These calculated values have been blurred a little, so none is exact.

Approximate r²SCAN+rVV10 with HSE06 band edges puts the conduction-band offset (WS<sub>2</sub> minus GaSe) for a vertical WS<sub>2</sub>/GaSe heterostructure of monolayers at 0.00 eV.
For a system consisting of SnSe2 on WTe2 (remark: unreliable, as it has next to no gap), the approximate r²SCAN+rVV10 with HSE06 band edges conduction-band offset (SnSe<sub>2</sub> minus WTe<sub>2</sub>) is about -1.05 eV.
With approximate r²SCAN+rVV10 with HSE06 band edges, the conduction-band offset (MoSTe minus WSi<sub>2</sub>N<sub>4</sub>) for MoSTe on WSi2N4 is 0.1 eV.
[approximate r²SCAN+rVV10 with HSE06 band edges] The conduction-band offset (Cu<sub>2</sub>WS<sub>4</sub> minus WTe<sub>2</sub>) for a vertical Cu<sub>2</sub>WS<sub>4</sub>/WTe<sub>2</sub> heterostructure of monolayers is about -0.24 eV.
Next is PtSTe on ZrS2 (remark: unreliable, as it has next to no gap), where approximate r²SCAN+rVV10 with HSE06 band edges puts the conduction-band offset (PtSTe minus ZrS<sub>2</sub>) at 0.68 eV.
Using approximate r²SCAN+rVV10 with HSE06 band edges, we find that the conduction-band offset (MoTeSe minus ZrSSe) for MoTeSe on ZrSSe is about 0.50 eV.
Within approximate r²SCAN+rVV10 with HSE06 band edges, the conduction-band offset (PtSeS minus WS<sub>2</sub>) for a vertical PtSeS/WS<sub>2</sub> heterostructure of monolayers comes to about -0.5 eV.
As for a vertical PbFI/Bi<sub>2</sub>Te<sub>2</sub>Se heterostructure of monolayers, the conduction-band offset (PbFI minus Bi<sub>2</sub>Te<sub>2</sub>Se) with approximate r²SCAN+rVV10 with HSE06 band edges comes out at about 0.89 eV.
Approximate r²SCAN+rVV10 with HSE06 band edges predicts the conduction-band offset (WS<sub>2</sub> minus Cu<sub>2</sub>WS<sub>4</sub>) for a vertical WS<sub>2</sub>/Cu<sub>2</sub>WS<sub>4</sub> heterostructure of monolayers to be about 0.14 eV.
If approximate r²SCAN+rVV10 with HSE06 band edges is used for a vertical Sb<sub>2</sub>Te<sub>2</sub>Se/PtS<sub>2</sub> heterostructure of monolayers, the resulting conduction-band offset (Sb<sub>2</sub>Te<sub>2</sub>Se minus PtS<sub>2</sub>) is about -0.5 eV.
Result for a vertical MoSi<sub>2</sub>N<sub>4</sub>/MgAl<sub>2</sub>Se<sub>4</sub> heterostructure of monolayers, approximate r²SCAN+rVV10 with HSE06 band edges level, conduction-band offset (MoSi<sub>2</sub>N<sub>4</sub> minus MgAl<sub>2</sub>Se<sub>4</sub>): -0.33 eV.
For the conduction-band offset (HfSSe minus WSTe) of HfSSe on WSTe (remark: unreliable, as it has next to no gap), approximate r²SCAN+rVV10 with HSE06 band edges yields -1.11 eV.
If approximate r²SCAN+rVV10 with HSE06 band edges is used for BiOCl on antimonene, the resulting conduction-band offset (BiOCl minus antimonene) is about -1.10 eV.
Note on a vertical WTeS/WSe<sub>2</sub> heterostructure of monolayers: conduction-band offset (WTeS minus WSe<sub>2</sub>) with approximate r²SCAN+rVV10 with HSE06 band edges is about -0.96 eV.
